Rough figures, taken from calculations and perturbed at random

When a pair made of Lu replacing Hf and Ti replacing Hf in monoclinic hafnium oxide [P2_1/c] is calculated with approximate hybrid DFT (HSE06), the acceptor level (−/0) above Ev is 0.61 eV.
We ran approximate hybrid DFT (HSE06) on the Al–vacancy pair in silicon-I and found that its acceptor level (−/0) above Ev is 0.58 eV.
We ran approximate hybrid DFT (HSE06) on O replacing As in B3 aluminum arsenide and found that its acceptor level (−/0) above Ev is 1.66 eV.
When a pair made of C replacing O and Mg replacing Al in α-alumina [R-3c] is calculated with approximate hybrid DFT (HSE06) (remark: C_O–Mg_Al(-3) has rearranged away from the named sites), the triple acceptor level (3−/2−) above Ev is 4.8 eV.
When a pair made of C replacing N and Li replacing Al in wurtzite aluminum nitride [P6_3mc] is calculated with approximate hybrid DFT (HSE06) (remark: C_N–Li_Al can rearrange into a lower defect), the triple acceptor level (3−/2−) above Ev is 4.04 eV.
We ran approximate hybrid DFT (HSE06) on a pair made of Ca replacing Y and F replacing O in cubic yttrium oxide [Ia-3] (remark: a level of Ca_Y–F_O(-1) may be missing) and found that its acceptor level (−/0) above Ev is 5.51 eV.
We ran approximate hybrid DFT (HSE06) on S replacing O in wurtzite zinc oxide (remark: the host may rearrange around S_O(+2)) and found that its transition level (0/2+) above Ev is 0.02 eV.
We ran approximate hybrid DFT (HSE06) on a pair made of Hf replacing Ga and Zn replacing Ga in beta-gallium oxide [C2/m] and found that its donor level (0/+) above Ev is 0.2 eV.
We ran approximate hybrid DFT (HSE06) on a pair made of Hf replacing Ge and N replacing O in alpha-quartz germanium dioxide (remark: the host may rearrange around Hf_Ge–N_O(+2)) and found that its double donor level (+/2+) above Ev is 1.63 eV.
We ran approximate hybrid DFT (HSE06) on a pair made of the H interstitial and the O self-interstitial in baddeleyite (zirconia) and found that its transition level (−/+) above Ev is 2.04 eV.
When a pair made of Al replacing Zr and N replacing O in ordered Hf0.5Zr0.5O2 [Pc] (long-range-ordered alloy) is calculated with approximate hybrid DFT (HSE06), the transition level (+/3+) above Ev is 2.34 eV.
We ran approximate hybrid DFT (HSE06) on a pair made of Mg replacing Si and S replacing C in 4H-silicon carbide and found that its donor level (0/+) above Ev is 0.39 eV.
When F on Te's site in zinc-blende CdTe [F-43m] is calculated with approximate hybrid DFT (HSE06), the transition level (−/+) above Ev is 0.9 eV.
We ran approximate hybrid DFT (HSE06) on a pair made of Ga replacing Sn and Zn replacing Sn in rutile tin dioxide [P4_2/mnm] and found that its triple acceptor level (3−/2−) above Ev is 2.11 eV.
We ran approximate hybrid DFT (HSE06) on N on S's site next to Ta on Mo's site in 2H-MoS2 [P63/mmc] and found that its double acceptor level (2−/−) above Ev is 0.96 eV.
When a vacancy of In next to a vacancy of P in zinc-blende InP [F-43m] is calculated with approximate hybrid DFT (HSE06), the donor level (0/+) above Ev is 0.14 eV.
When a pair made of C replacing O and Mo replacing In in bixbyite indium oxide [Ia-3] is calculated with approximate hybrid DFT (HSE06) (remark: a level of C_O–Mo_In may be missing; at or just beyond a band edge in HSE06), the donor level (0/+) above Ev is 2.34 eV.
We ran approximate hybrid DFT (HSE06) on a pair made of Zr replacing Sc and Zr replacing Sc in cubic scandium oxide [Ia-3] and found that its double acceptor level (2−/−) above Ev is 5.92 eV.